Sr5Zn2Cd2Pb5O16 in P-62m, hexagonal by ML-r²SCAN → E_form -1.84 eV/atom